Output of a DFT surrogate

We ran ML-r²SCAN on tetragonal Hf3NbCo8 (P-4m2, No. 115) and found that its modulus of elasticity in shear is 76 GPa.

We ran ML-r²SCAN+rVV10 on tetragonal HgZnTiS4 (I-4, No. 82) and found that its formation enthalpy is -0.86 eV/atom.

We ran ML-r²SCAN+rVV10 on 2L-ZnSO3(H2O) (remark: this method failed a lab check) and found that its energy per unit area required to separate the layers is 0.365 J/m2.

We ran ML-r²SCAN+U and HSE06 on orthorhombic SrLa2Cr2O7 (Pmm2, No. 25) and found that its total (electronic + ionic) dielectric constant is 22.9.

When triclinic Rb3Tl6PS7 (P-1, No. 2) is calculated with ML-HSE, the ion-clamped dielectric constant is 5.61.

We ran ML-r²SCAN on the (011) surface plane of triclinic BaAgSb (P1, No. 1) and found that its ionization energy is 3.18 eV.

We ran ML-r²SCAN+rVV10 on Mo and Al on each other's sites in orthorhombic MoAlTe5 (Cmcm, No. 63) (charge: 0) and found that its site-exchange energy for two neighboring atoms is 1.97 eV.

We ran ML-r²SCAN+rVV10 on bilayer SrBi2O4 (remark: this method failed a lab check) and found that its energy per unit area required to separate the layers is 0.353 J/m2.